Estimates, from a fitted model

# ML-estimated highest phonon frequency [wavenumbers]; ML-estimated Debye temperature θ_D [kelvin]
PrIrBr3Cl3: 336 140
Nd2Si3Co: 401 390
Cs0.06Rb0.94BrF6: 566 190
K2LiSc0.97Cr0.03F6: 533 430
Na2AgN (C2221, orthorhombic): 514 270
Na2SnTeS6: 385 220
CaH2Pb3C4S7: 2229 190
AuF: 421 110
CaOsPb2O6: 749 280
Sm2NiO4 (I4/mmm, tetragonal): 664 390
SrY2NiO5 (Immm, orthorhombic): 768 420
Yb2S2.97Te0.03 (Ia-3, cubic): 316 250
Al0.89B1.9Ge0.1 (P6/mmm, hexagonal): 922 840
Ba4As3: 177 180
Co2.3Al0.7O4: 718 570
La3RhO6: 634 370
NaV6O13: 959 480
BaBi6V4O20: 893 280
NiSiN2: 949 710
GdCaO3 (P63cm, hexagonal): 626 400
CaIr0.9Pt0.1O3: 678 390
GdLaO3: 579 380
KV6O15 (C2/m, monoclinic): 1052 410
Ir2Sb: 222 230